Learned estimates of DFT results for materials that may not exist (not calculations)

Q: What does an ML model of a learned potential give for non-crystalline Sr$_{0.51}$Si$_{0.21}$Al$_{0.19}$Ti$_{0.09}$O$_{1.395}$?
A: The ρ is 3.75 g/cc.

Q: What does ML-r2SCAN+D3 give for amorphous As30Se70 (remark: a learned potential made the glass)?
A: The predicted energy gap excluding band tails is 1.63 eV.

Q: What does ML-r2SCAN with HSE06 band edges give for NbPd3 on β-Ga2O3(010) (remark: this method failed a lab check)?
A: The φ$_{Bn}$ is 0.45 eV.

Q: What does ML-HSE06 give for Sb vacancy in Cd2GaSbN4 (I41/a) (remark: further charges may be stable)?
A: The ε(0/-) − E$_{v}$ is 1.52 eV.

Q: What does an ML model of the study of a defect (r2SCAN+rVV10, against HSE06's band edges) give for $\mathrm{F_{Se}}$ in Ge4 Se3 Te1 (Pmn2$_{1}$) (remark: further charges may be stable)?
A: The ΔH$_{f}$ of the defect at E$_{F}$ = E$_{VBM}$ + E$_{g}$/2 in its most favorable growth limit is 1.24 eV.

Task: estimate the ML-HSE06+SOC result for the InAlP (In content 75%)/InAsP (P content 56.25%) heterojunction on InP(001) (remark: this method failed a lab check).
Answer: ΔE$_{c}$ (InAs$_{0.4375}$P$_{0.5625}$ relative to In$_{0.75}$Al$_{0.25}$P) -0.54 eV

Task: estimate the ML-r²SCAN result for Cu1 In2 Te4 Tl1 (I-4) (temperature: 300).
Answer: lattice contribution to the thermal conductivity at 300 K (directional average, single isotope per element, r2SCAN + BTE) 1.19 W m-1 K-1

Q: What does ML-r2SCAN with HSE06 band edges give for $\mathrm{P_{Si}}$ in Cd1 Cu2 S2 Se2 Si1 (C2) (remark: further charges may be stable)?
A: The ε(+/0) − E$_{v}$ is 1.50 eV.